A machine-learned model estimated all of the following values to approximate the stated functional; they are not calculations or measurements. Some random noise has been added.

Result for Co(0001) on Ti-ended tetragonal perovskite-type PbTiO3(100) with B impurities at 7.7e14 cm⁻² trapped beneath the film (remark: this method failed a lab check: a work of adhesion's change between two substrates), ML-r2SCAN+rVV10 level, interfacial work of separation: 2.5 J/m².
The ML-HSE06 value of the defect binding energy (pair and separate parts all uncharged, positive means bound) for substitutional As on the Cu site paired with substitutional Cd on the Cu site at nearest-neighbour distance in Cu2O is 1.43 eV.
For SiGe, ordered as zinc blende (the real alloy is random) containing a single C interstitial and the Bi_Si substitutional defect as nearest neighbours, the ML-HSE06 binding energy (separated minus paired, all defects neutral) is 0.82 eV.
When Mg on a host lattice site at the Ru2Si/Ge(110) interface (remark: an idealized interface) is treated with ML-r2SCAN, the dopant segregation energy (best interface site relative to the semiconductor interior, negative if the interface is preferred) is about -1.20 eV.
The table lists the ML-HSE06 pair binding energy (neutral charge states, negative if unbound) for germanium with a single Mn interstitial sitting right next to the Te-on-Ge substitution as 1.0 eV.
As for a complex of the Sc interstitial and Sc substituting for Zn at nearest-neighbour separation in wurtzite ZnO (remark: all defects neutral), the defect-defect binding energy with ML-HSE06 comes out at 0.2 eV.
What does ML-r2SCAN give for the solute segregation energy (energy with the dopant at its preferred interface site less that with it in the semiconductor) of the Cu_i defect at the interface that Si(110) forms with Nb (remark: an idealized interface)? -1.2 eV.
